ordered LiIn0.5Al0.5 [Pmma, orthorhombic]
functional: ML-r²SCAN
formation energy from the elements: -0.26 eV per atom

Pd-Al-Ru compound Pd2AlRu2 [Cmmm, orthorhombic]
functional: ML-GGA-PBEsol
formation energy from the elements: -0.27 eV per atom

Al2Bi4O8Te [P4/mmm, tetragonal]
functional: ML-r²SCAN
formation energy from the elements: -1.79 eV per atom

Zr12V4Zn9CuNi6 [P4/mmm]
functional: ML-r²SCAN
formation energy from the elements: -0.29 eV per atom